Estimated by a model fitted to DFT

Within ML-predicted HSE06, a chromium–hydrogen defect pair (Cr_i–H_i) in zinc blende boron nitride (remark: shallow levels aren't counted) is found to have an ε(0/+) − Ev of 3.73 eV.

A selenium–tantalum defect pair (Se_O–Ta_Si) in sinoite (disilicon dinitride oxide) was studied in ML-HSE06 (remark: shallow levels aren't counted), where its ε(3−/−) − Ev equals 6.49 eV.

Within surrogate HSE06, a titanium–vacancy defect pair (Ti_In–Va_In) in zinc blende indium(III) phosphide [F-43m] (remark: shallow levels aren't counted) is found to have an ε(2−/−) − Ev of 0.71 eV.

Within surrogate HSE06, a silver–oxygen defect pair (Ag_B–O_i) in c-boron arsenide (remark: shallow levels aren't counted) is found to have an ε(0/+) − Ev of 0.17 eV.

N on O's site next to P on Sn's site in rutile SnO2 [P42/mnm] was studied in ML-predicted HSE06 (remark: shallow levels aren't counted), where its ε(+/3+) − Ev equals 0.87 eV.

An aluminum–copper defect pair (Al_Hf–Cu_i) in m-hafnium dioxide was studied in ML-predicted HSE06 (remark: shallow levels aren't counted), where its ε(+/2+) − Ev equals 0.81 eV.

A potassium–hydrogen defect pair (K_Si–H_i) in α-quartz silicon dioxide [P3221] was studied in estimated HSE06 (remark: shallow levels aren't counted), where its ε(+/2+) − Ev equals 0.3 eV.

A calcium–niobium defect pair (Ca_In–Nb_Zn) in InGaZnO4 (IGZO) [P2/m] (alloy with ordered site occupancy) was studied in estimated HSE06 (remark: shallow levels aren't counted), where its ε(0/+) − Ev equals 2.93 eV.

Within ML-HSE06, Ba on Zr's site next to Zn on Zr's site in monoclinic ZrO2 [P21/c] (remark: shallow levels aren't counted) is found to have an ε(2−/0) − Ev of 1.23 eV.

Within ML-estimated HSE06, a vacancy–carbon defect pair (Va_Y–C_i) in cubic yttrium(III) oxide (remark: shallow levels aren't counted) is found to have an ε(−/+) − Ev of 2.97 eV.

Within surrogate HSE06, a rhenium–potassium defect pair (Re_Ga–K_i) in wurtzite gallium(III) nitride (remark: shallow levels aren't counted) is found to have an ε(+/2+) − Ev of 1.99 eV.

Within ML-predicted HSE06, a carbon–zinc defect pair (C_Si–Zn_C) in 4H-silicon carbide [P63mc] (remark: shallow levels aren't counted) is found to have an ε(+/2+) − Ev of 0.14 eV.

As on Al's site next to a vacancy of Al in wurtzite AlN [P63mc] was studied in ML-HSE06 (remark: shallow levels aren't counted), where its ε(−/0) − Ev equals 2.02 eV.

Within surrogate HSE06, a carbon–sodium defect pair (C_Zr–Na_i) in HfZrO4 (HZO) [Pc] (alloy with ordered site occupancy) (remark: shallow levels aren't counted) is found to have an ε(−/+) − Ev of 4.15 eV.

Within ML-predicted HSE06, an indium–nitrogen defect pair (In_Hf–N_O) in HfSiO4 (hafnium orthosilicate) [I41/amd] (remark: shallow levels aren't counted) is found to have an ε(3+/4+) − Ev of 1.17 eV.

Within estimated HSE06, a vacancy of Sb next to interstitial Ni in zinc-blende GaSb [F-43m] (remark: shallow levels aren't counted) is found to have an ε(−/+) − Ev of 0.33 eV.

Within estimated HSE06, a carbon–lithium defect pair (C_O–Li_Mg) in B1 magnesia (remark: shallow levels aren't counted) is found to have an ε(2−/−) − Ev of 4.2 eV.

A carbon–tellurium defect pair (C_Sc–Te_O) in cubic scandium(III) oxide [Ia-3] was studied in ML-estimated HSE06 (remark: shallow levels aren't counted), where its ε(5−/3−) − Ev equals 5.6 eV.

Within ML-predicted HSE06, a potassium–nitrogen defect pair (K_i–N_i) in germanium-I (remark: shallow levels aren't counted) is found to have an ε(0/+) − Ev of 0.16 eV.

A chlorine–lithium defect pair (Cl_O–Li_Ga) in beta-gallia [C2/m] was studied in ML-predicted HSE06 (remark: shallow levels aren't counted), where its ε(+/2+) − Ev equals 0.63 eV.

Within ML-estimated HSE06, Be on C's site next to Be on C's site in C [Fd-3m] (remark: shallow levels aren't counted) is found to have an ε(3−/2−) − Ev of 4.95 eV.

Within ML-predicted HSE06, a silicon–manganese defect pair (Si_Sr–Mn_i) in antiferrodistortive strontium titanium oxide (remark: shallow levels aren't counted) is found to have an ε(2+/3+) − Ev of 2.71 eV.

A magnesium–oxygen defect pair (Mg_In–O_i) in bixbyite indium sesquioxide [Ia-3] was studied in ML-HSE06 (remark: shallow levels aren't counted), where its ε(−/0) − Ev equals 1.71 eV.

S on O's site next to Si on Ge's site in alpha-quartz GeO2 [P3121] was studied in ML-predicted HSE06 (remark: shallow levels aren't counted), where its ε(2+/3+) − Ev equals 0.1 eV.

A fluorine–yttrium defect pair (F_O–Y_Al) in theta-aluminium oxide was studied in estimated HSE06 (remark: shallow levels aren't counted), where its ε(−/+) − Ev equals 5.66 eV.

Mo on W's site next to interstitial Fe in 2H-WSe2 [P63/mmc] was studied in surrogate HSE06 (remark: shallow levels aren't counted), where its ε(+/2+) − Ev equals 0.47 eV.

Within ML-predicted HSE06, Au on Si's site next to In on Si's site in zinc-blende SiGe [F-43m] (an ordered alloy) (remark: shallow levels aren't counted) is found to have an ε(2−/−) − Ev of 0.62 eV.

Within estimated HSE06, a tin–iron defect pair (Sn_Si–Fe_i) in silicon-I (remark: shallow levels aren't counted) is found to have an ε(0/+) − Ev of 0.79 eV.

Within ML-estimated HSE06, a sulfur–manganese defect pair (S_P–Mn_i) in zinc blende gallium(III) phosphide [F-43m] (remark: shallow levels aren't counted) is found to have an ε(+/2+) − Ev of 0.77 eV.

Within ML-HSE06, a chlorine–nitrogen defect pair (Cl_O–N_O) in rhombohedral lanthanum aluminum oxide (remark: shallow levels aren't counted) is found to have an ε(0/+) − Ev of 1.86 eV.